Properties predicted by machine learning for materials that may not exist (not calculations)

hexagonal YSi₂(101̄0) covered by orthorhombic TaB(010) by ML-r²SCAN+rVV10 (remark: this method failed a lab check) -> ideal work of separation 4.39 J m⁻²
Ti₃NiC in Cmcm by ML-r²SCAN -> ω_p 2.56 eV
BaPtAs2 in Cmcm, (111) surface by ML-r²SCAN -> WF 3.67 eV
TaV2P in P4/nmm by ML-r²SCAN -> E_f -0.66 eV per atom
La₁₁Mn₄HfN₂₀ in C2 by ML-r²SCAN -> bulk modulus B_0 131 GPa
Ba2SrO(O2)2 in I4/mmm by ML-r²SCAN -> E_f -2.21 eV per atom
cubic Cu(111) covered by tetragonal Pb₂ZrTiO₆(100) [perovskite (110)] by ML-r²SCAN+rVV10 (remark: this method failed a lab check) -> ideal work of separation 1.47 J m⁻²
LiAlS₂ in I4̄2d, S_Al by ML-HSE (remark: further charges may be stable) -> (0/-) charge transition level above the VBM 2.14 eV
tetragonal WSi₂(101)/tetragonal ZnCN₂(110) stack by ML-r²SCAN+rVV10 with HSE06 band edges (remark: this method failed a lab check) -> n-type Schottky barrier height 2.54 eV
Cs₂KAs in F4̄3m by ML-r²SCAN -> bulk modulus B_0 14.0 GPa
Li₁₂Ti₂SnS₁₂ in I4̄2m, T = 300 K by ML-r²SCAN -> phonon thermal conductivity of the isotopically pure crystal 3.06 W/(m K)
Ra₃Sr₆Y₆In₂Cu₃ in R3̄, neutral V_In, In-rich limit by ML-r²SCAN -> energy of formation 2.41 eV
a-Ti₀.₈₈Fe₀.₀₅P₀.₀₇ by ML-r²SCAN (remark: a learned potential made the glass) -> mass density 4.72 g/cm³
MgMnO₃ in P1̄ by ML-r²SCAN+U -> effective mass of electrons 3.7 m0
La₆ZnNi₃Sn₈Pd in I4̄ by ML-r²SCAN -> ω_p 1.96 eV
LiCdAs in P4/nmm by ML-r²SCAN and r²SCAN+rVV10 -> high-frequency relative permittivity 11.4